Values estimated by a neural network for real and hypothetical materials (not first-principles results):

With ML-r2SCAN, we obtain for Sr2Au3Hf4Zn (space group P-4m2, no. 115) a daylight through a 10 nm film of 30 %. Calculations on Sc5TiGa6 (space group C2/m, no. 12) with ML-r2SCAN yield a daylight through a 10 nm film of 21 %. With ML-r2SCAN, we obtain for Ca2GaSn (space group P21/m, no. 11) a daylight through a 10 nm film of 26 %. With ML-r2SCAN, we obtain for Sc9Ta3IrPt3 (space group Pm, no. 6) a daylight through a 10 nm film of 24 %. With ML-r2SCAN, we obtain for Zr8ZnCoSi3 (space group P-62m) a daylight through a 10 nm film of 25 %. With ML-r2SCAN, we obtain for NbCrMnGa (space group F-43m, no. 216) a daylight through a 10 nm film of 15 %. With ML-r2SCAN, we obtain for ZrNbSn (space group P63/mmc, no. 194) a daylight through a 10 nm film of 22 %. With ML-r2SCAN, we obtain for YIn3Ga2 (space group Immm, no. 71) a daylight through a 10 nm film of 13 %.